Predictions of a model fitted to DFT:

We ran ML-r²SCAN+rVV10 with HSE06 band edges on Pt(111) deposited on LaAlO3(11−20) (rhombohedral perovskite type) and found that its E_c − E_F at the interface is 2.3 eV.

We ran ML-r²SCAN+rVV10 with HSE06 band edges on Co(0001) deposited on MgO(001) (rock salt type) and found that its E_c − E_F at the interface is 3.6 eV.

When Cu3Au(111) deposited on Li2SiO3(100) (lithium metasilicate type) is calculated with ML-r²SCAN+rVV10 with HSE06 band edges, the E_c − E_F at the interface is 3.7 eV.

When Fe(110) on MgAl2O4(001) (spinel structure) is calculated with ML-r²SCAN+rVV10 with HSE06 band edges, the E_c − E_F at the interface is 3.0 eV.

We ran ML-r²SCAN+rVV10 with HSE06 band edges on Al3Sc(111) deposited on MgF2(101) (rutile type) and found that its E_c − E_F at the interface is 2.7 eV.

When TiN(001) deposited on MgGa2O4(001) (spinel type) is calculated with ML-r²SCAN+rVV10 with HSE06 band edges, the E_c − E_F at the interface is 0.5 eV.

When Ir(001) deposited on Ta2O5(110) (B-type pentoxide type) is calculated with ML-r²SCAN+rVV10 with HSE06 band edges, the E_c − E_F at the interface is 2.1 eV.

We ran ML-r²SCAN+rVV10 with HSE06 band edges on Pb(001) on MgF2(101) (rutile structure) and found that its E_c − E_F at the interface is 2.7 eV.

When Ni(111) deposited on Si2N2O(010) (sinoite type) is calculated with ML-r²SCAN+rVV10 with HSE06 band edges, the E_c − E_F at the interface is 4.3 eV.

When Zn(0001) deposited on AlPO4(10−12) (berlinite type) is calculated with ML-r²SCAN+rVV10 with HSE06 band edges, the E_c − E_F at the interface is 2.4 eV.

We ran ML-r²SCAN+rVV10 with HSE06 band edges on Ni(111) deposited on LaGaO3(120) (orthorhombic perovskite type) and found that its E_c − E_F at the interface is 2.5 eV.

When Ni(111) deposited on La2SiO5(−101) (X1 oxyorthosilicate type) is calculated with ML-r²SCAN+rVV10 with HSE06 band edges, the E_c − E_F at the interface is 2.8 eV.

When V(110) deposited on AlF3(10−10) (rhombohedral trifluoride type) is calculated with ML-r²SCAN+rVV10 with HSE06 band edges, the E_c − E_F at the interface is 3.5 eV.

We ran ML-r²SCAN+rVV10 with HSE06 band edges on Ce(001) deposited on HfGeO4(112) (scheelite type) and found that its E_c − E_F at the interface is 1.9 eV.

We ran ML-r²SCAN+rVV10 with HSE06 band edges on Zn(0001) on LaPO4(010) (monazite structure) and found that its E_c − E_F at the interface is 3.3 eV.

When Rh(001) deposited on ZnTiO3(10−14) (ilmenite type) is calculated with ML-r²SCAN+rVV10 with HSE06 band edges, the E_c − E_F at the interface is 1.8 eV.